Estimates, from a fitted model

# ML-estimated direct gap [electron volts]; ML-estimated formation enthalpy [eV atom⁻¹]; ML-estimated Debye characteristic temperature [kelvin]; ML-estimated total thermal conductivity [W/m·K]
MnGaSbS (R3m, rhombohedral) is 1.2 -0.54 231 3.84
Dy₃AgGeS₇ (P6₃, hexagonal) is 2.8 -1.61 280 0.92
K₂AgBi(IBr₂)₂ (Fm3̄m, cubic) is 2.5 -1.09 133 0.317
Nd₂SCl₄ is 4.7 -2.60 241 0.97
Si0.99Sn0.01 is 2.0 -0.05 608 56
Zr₂SiSe₄O₁₈ is 5.3 -1.74 389 2.50
zinc copper oxide Zn₀.₉₈Cu₀.₀₂O is 2.8 -1.79 419 26.2
CrGeP3 is 1.0 -0.26 409 6.4
FeP₂S₆ is 1.6 -0.40 241 3.72
lanthanum bismuth sulfide La₀.₄Bi₁.₆S₃ is 1.3 -0.72 216 0.64
silver cadmium tin sulfide Ag₂CdSnS₄ is 1.8 -0.43 204 0.97
Pb₀.₂Sr₀.₈Ti₀.₉₉₅Mn₀.₀₀₅O₃ is 3.5 -3.27 494 3.30
GaP0.99Bi0.01 (F-43m) is 2.4 -0.51 433 51
NiHfN2 is 1.8 -1.07 469 11.7
Cs2ZnS2 is 4.0 -1.30 163 0.82
Cd2Os2As7 is 1.0 -0.19 302 2.85
europium sodium tin selenide Eu₃Na₂Sn₂Se₈ is 1.7 -1.39 173 0.94
AgIn0.9Sn0.1O2 is 2.8 -1.25 293 3.52
rubidium zinc gallium telluride Rb₆Zn₂Ga₄Te₁₁ is 1.8 -0.83 149 0.74
barium indium tin oxide BaIn₀.₈₉Sn₀.₁₁O₂ is 2.7 -2.33 275 1.62
Eu3Ga2F2O5 is 2.4 -3.12 365 2.89